These calculated values have been blurred a little, so none is exact.

If approximate r2SCAN meta-GGA is used for Ni-vacancy-assisted migration of Ni-site Mo in fcc Ni, the resulting vacancy formation energy E_f is about 1.83 eV.
Estimated binding energy for neutral pair from neutral constituents (positive means attraction) for F on N's site next to interstitial F in wurtzite GaN (P63mc) (remark: F_i can rearrange into a lower defect) (approximate HSE06 hybrid DFT): 4.29 eV.
The metastable (-/2-) defect level below the bottom of the conduction band for the Va_N-Si_Al associate in wurtzite AlN, according to approximate HSE06 hybrid DFT, is about 0.68 eV.
Estimated metastable (5+/4+) defect level above the top of the valence band for C on O's site next to Mo on In's site in bixbyite In2O3 (Ia-3) (remark: a level of C_O–Mo_In may be missing) (approximate HSE06 hybrid DFT): about 0.72 eV.
This section concerns the B impurity in HCP Co at T = 500 K, whose GB segregation free energy in approximate r2SCAN meta-GGA is -0.77 eV.
For the Si0.5Ge0.5/Ge(001) heterojunction with an interfacial Ge or Si atom replaced by Sn (1.55×10¹⁴ cm⁻²) (remark: the alloy is an ordered stand-in), the dopant energy at the interface relative to that in bulk Si0.5Ge0.5 at the approximate r2SCAN meta-GGA level of theory is about 0.05 eV.
